To the reader: each result here is what a machine-learned model estimates the named functional would give, not a calculation or measurement. Some random noise has been added.

Within the estimated r2SCAN meta-GGA approximation, the work of separation (relaxed separated slabs minus the joined interface, per unit area, with the impurity on its preferred side) for the interface between Rh (111) and MoN (10-11) containing carbon at 14.0 atoms per nm² (remark: not checked against measurements) takes the value 2.7 J m⁻².
The table lists the estimated HSE06 hybrid DFT binding energy (cost of moving the two defects far apart, all species neutral) for hafnium on the Te sublattice as a nearest neighbour of one tungsten atom adsorbed on the sheet in ML MoTe<sub>2</sub> as about 1.5 eV.
[estimated HSE06 hybrid DFT] The binding energy (positive if they attract) (between neutral defects) for the Co_{Ge}–Pd_{i} pair in α-germanium is 1.38 eV.
When a layer of In (101) on a substrate of tungsten carbide-type TaN (10-10) with nitrogen at an areal density of 11.3 nm^-2 sandwiched between them (remark: not checked against measurements) is treated with estimated r2SCAN meta-GGA, the relaxed work of separation (cost per unit area of detaching the film, with the impurity on the more favourable face) is about 0.4 J m⁻².
Within the estimated r2SCAN meta-GGA approximation, the interface segregation energy (referenced to the dopant inside the semiconductor, negative if the best interface site attracts it) for tellurium occupying one Si site in the interfacial region of ZrMo<sub>2</sub>/Si (111) (remark: an idealized interface) takes the value -2.0 eV.
Q: What is the estimated HSE06 hybrid DFT complex binding energy for neutral defects (isolated defects minus complex) for C on O's site next to interstitial Zr in cubic Sc2O3 (Ia-3)? A: about 5.80 eV.
Method: estimated HSE06 hybrid DFT; property: interstitial binding energy (relative to the existing neutral cluster and a distant neutral interstitial, positive if bound); structure: a vacancy with four Sn on neighbouring lattice sites in diamond cubic Si with scandium at an interstitial site attached; value: about 1.38 eV.
If you need the pairing energy for neutral pair from neutral constituents (isolated defects minus complex) for the Ag_i–S_i complex in zinc blende boron arsenide, estimated HSE06 hybrid DFT gives 1.7 eV.
This section concerns interstitial H next to interstitial Ta in zinc-blende ZnS (F-43m), whose pair binding energy (neutral pair from neutral constituents, positive means attraction) in estimated HSE06 hybrid DFT is 2.4 eV.
With exchange and correlation described by estimated r2SCAN meta-GGA, the interface segregation energy (referenced to the dopant inside the semiconductor, negative if the best interface site attracts it) for the tantalum interstitial at the junction of Cr<sub>3</sub>Ga (relaxed from COD 1524415) and Si (110) (remark: an idealized interface) is -3.50 eV.
For substitutional boron at the boundary between Si (001) and a film of Re (remark: an idealized interface), we find the estimated r2SCAN meta-GGA interface segregation energy (referenced to the dopant inside the semiconductor, negative if the best interface site attracts it) to be -1.2 eV.
If estimated r2SCAN meta-GGA is used for the TiNi<sub>2</sub>Ga/Si (001) interface with substitutional boron on the Si site (remark: an idealized interface), the resulting bulk-to-interface transfer energy (dopant energy at the best interface site minus that in the semiconductor) is -1.18 eV.
Method: estimated r2SCAN+rVV10; property: impurity-modified work of separation; structure: O-ended PtCoO<sub>2</sub> (0001) covered first with 12.5 atoms of sulfur per square nanometre and then with Ir (111) (remark: this method has passed no lab check, and failed one on pairs that react); value: 0.7 J m⁻².
Within estimated r2SCAN meta-GGA, the interfacial dopant segregation energy for an extra oxygen atom between lattice sites at the interface of SiGe (110) with an overlayer of Gd<sub>3</sub>Si<sub>5</sub> (AlB2 type with ordered vacancies) (remark: an idealized interface) comes to -2.9 eV.
The estimated r2SCAN meta-GGA interface segregation energy (lowest-energy interface site minus semiconductor bulk site) for interstitial sulfur sitting between the a-Si<sub>0.9</sub>Ge<sub>0.1</sub>O<sub>2</sub> film and the Si (001) surface (remark: an idealized interface; a learned potential made the glass) is -1.8 eV.
